Estimates, from a fitted model

For each compound: ML-estimated bandgap [eV]; ML-estimated formation enthalpy [eV atom⁻¹]
Gd2GeCl2 = 0.44, -1.9
CsSrAsO4 = 5.32, -2.4
LiPtRhO4 = 1.79, -1.1
LaSe0.31S1.69 = 2.01, -2.1
AgBiTeO = 0.54, -0.60
yttrium copper nickel oxide Y2Cu5Ni2O10 = 1.32, -1.7
Rb2PtI5Br [Fm-3m] = 1.29, -0.9
CeCl0.3F0.7O = 3.13, -4.0
Ca0.27Sr1.73MgWO6 = 3.59, -3.0
Sn2P0.6As1.4O7 = 3.57, -1.8
Na2Ho2Mn3Se4S6 = 1.24, -1.3
AgSbI4 = 1.93, -0.30
Cd2SiS4 = 3.09, -0.8
rubidium lithium platinum fluoride Rb1.92Li0.08PtF6 = 3.17, -2.4
Mg0.3Zn0.7I2O6 = 4.06, -0.76
Ag0.02Na0.98CdPO4 = 4.91, -2.3
SrC6N8 = 4.79, 0.07
tantalum aluminum selenide Ta4AlSe8 = 0.19, -0.9
BaGd2Te0.8S3.2 = 2.35, -2.3
Na0.8Li1.2HgGeO4 = 3.20, -1.7
yttrium holmium oxide Y0.75Ho1.25O3 = 5.37, -3.9
TbGdTe2O9 [Pnma, No. 62] = 3.60, -2.3
Sr2NbFeO6 = 2.12, -2.9
Pd(ClO3)2 [Pbca, No. 61] = 2.36, -0.18
Ga2GeNa2Se6 = 2.57, -0.8
OsS0.6Se1.4 = 1.38, -0.43
K2FeSn3Se8 = 1.48, -0.68
cesium scandium mercury selenide CsScHgSe3 = 2.17, -1.3
Al0.03Si0.97 = 1.04, -0.02
Ag2Al1.94In0.06SiSe6 [Cc] = 2.61, -0.70
Cs2NiO2 = 2.65, -1.3
Li18Si2As3I3O19 = 4.98, -2.2